Estimates, from a fitted model

For each compound: ML-estimated band-gap energy [eV]; ML-estimated polycrystalline shear modulus [GPa]
ZnAl$_{2}$Ag$_{3}$Bi$_{3}$S$_{10}$ = 1.64 20.9
C2/m Sm$_{1.8}$Gd$_{0.2}$O$_{3}$ = 5.06 60
I4$_{1}$/amd Al$_{2}$CuAu$_{2}$O$_{6}$F$_{2}$ = 2.43 54
CuAl0.17Ga0.83Te2 = 1.39 25.1
Gd$_{0.78}$Bi$_{0.22}$FeO$_{3}$ = 2.04 73
ErWBrO$_{4}$ = 3.33 28.1
Cd$_{3}$As$_{2}$NCl$_{5}$ = 2.82 12.0
HoH$_{2}$BrO$_{2}$ = 5.40 30.3
Mo$_{0.99}$Re$_{0.01}$Se$_{2}$ = 1.42 33.4
NiFe$_{0.93}$Mn$_{0.07}$O$_{2}$ = 2.59 64
Yb$_{0.85}$Y$_{0.15}$As$_{2}$BiO$_{8}$ = 3.49 45.3
NaSn$_{2}$InS$_{6}$ = 1.96 18.8
Ba$_{2}$HoInTe$_{5}$ = 1.34 17.2
Cu$_{0.5}$Ge$_{0.9}$Si$_{0.1}$Pb$_{1.75}$S$_{4}$ = 1.60 18.7
HfPtS$_{4}$ = 1.40 27.1
Li$_{8}$Er$_{2}$C$_{6}$S$_{19}$ = 3.25 12.6